Neural-network predictions (not calculations)

Within ML-DFT-r2SCAN, a (001) slab of triclinic LiVO$_{3}$ (lithium metavanadate) (space group P$\bar{1}$) is found to have an IP of 7.9 eV.
Within ML-r2SCAN+rVV10, the (010) orthorhombic BaBiClO$_{2}$ surface (space group Cmcm) is found to have an IP of 6.0 eV.
Within ML-DFT-r2SCAN, the (100) orthorhombic AsCaLi surface (space group Pnma) is found to have an IP of 2.4 eV.
The (10-14) surface of YFeO3 (space group R-3c) was studied in ML-DFT-r2SCAN, where its IP equals 5.7 eV.
Within ML-DFT-r2SCAN, the (10-1) surface of Ag2MgSiSe2S2 (space group C2) is found to have an IP of 5.7 eV.
The (01-12) surface of Au3PSe4 (space group P-3m1) was studied in ML-r2SCAN+rVV10, where its IP equals 5.6 eV.
The (31-1) surface of CsRbGe4S9 (space group C2/m) was studied in ML-DFT-r2SCAN, where its IP equals 5.7 eV.
Within ML-r2SCAN+rVV10, the (100) orthorhombic Ag$_{2}$S$_{2}$SeSn surface (space group Cmc2$_{1}$) is found to have an IP of 5.7 eV.
The (10-2) surface of Zn3Co3W2N8 (space group P21) was studied in ML-r2SCAN+rVV10, where its IP equals 4.7 eV.
Within ML-DFT-r2SCAN, the (10$\bar{1}$1) rhombohedral AgAsCuO$_{4}$ surface (space group R$\bar{3}$m) is found to have an IP of 5.9 eV.
Within ML-r2SCAN+U+rVV10, the (001) surface of SrMgCd2SiO6 (space group P1) is found to have an IP of 5.3 eV.
The (100) surface of BaTiOF4 (space group Pbcm) was studied in ML-DFT-r2SCAN, where its IP equals 7.4 eV.